Surrogate-model predictions

At the ML-estimated r2SCAN+rVV10 level, tetragonal Ni3P(101)/orthorhombic CaTi2O4(001) shows an ideal work of separation of 2.3 J m-2.
At the ML-estimated r2SCAN+rVV10 level, hexagonal Dy(10-11)/tetragonal TaRu(110) shows an ideal work of separation of 3.5 J m-2.
According to ML-estimated r2SCAN+rVV10, orthorhombic BaPd(010)/tetragonal RuO2(100) has an ideal work of separation of 2.1 J m-2.
According to ML-estimated r2SCAN+rVV10, cubic TaIr3(100)/tetragonal NbGa3(101) has an ideal work of separation of 4.4 J m-2.
According to ML-estimated r2SCAN+rVV10, orthorhombic SrZrO3(010)/tetragonal AgAlS2(101) has an ideal work of separation of 1.2 J m-2.
At the ML-estimated r2SCAN+rVV10 level, hexagonal Tm(10-10)/tetragonal MoO2(100) shows an ideal work of separation of 4.2 J m-2.
At the ML-estimated r2SCAN+rVV10 level, trigonal BaZnO2(01-12)/cubic BaSnO3(110) shows an ideal work of separation of 2.1 J m-2.
At the ML-estimated r2SCAN+rVV10 level, AgMg(110)/Sb2O3(100) (remark: this method failed a lab check: a work of adhesion's change between two substrates) shows an ideal work of separation of 0.3 J m-2.
According to ML-estimated r2SCAN+rVV10, hexagonal LaGa2(0001)/cubic TbMg(100) has an ideal work of separation of 2.4 J m-2.
According to ML-estimated r2SCAN+rVV10, P6/mmm LaZn5(10-10) on I4/mmm La2O2Te(102) (remark: this method failed a lab check: work of separation) has an ideal work of separation of 1.3 J m-2.
According to ML-estimated r2SCAN+rVV10, tetragonal Hf3Ge2(110)/orthorhombic ZrSi(001) has an ideal work of separation of 4 J m-2.
At the ML-estimated r2SCAN+rVV10 level, Bi(0001) on PtCoO2(01−12) (delafossite structure) (remark: this method has passed no lab check, and failed one on pairs that react) shows an ideal work of separation of 0.9 J m-2.
At the ML-estimated r2SCAN+rVV10 level, hexagonal TaB2(0001)/cubic HfO2(111) (remark: this method failed a lab check: work of separation) shows an ideal work of separation of 1.8 J m-2.
According to ML-estimated r2SCAN+rVV10, cubic RuAl(110)/cubic BeS(110) (remark: this method failed a lab check: work of separation) has an ideal work of separation of 1.5 J m-2.
According to ML-estimated r2SCAN+rVV10, cubic PdSb2(110)/cubic ZrO2(110) (remark: this method failed a lab check: work of separation) has an ideal work of separation of 1 J m-2.
At the ML-estimated r2SCAN+rVV10 level, tetragonal In(101)/rhombohedral MgCN2(11-20) (remark: this method failed a lab check: work of separation) shows an ideal work of separation of 0.4 J m-2.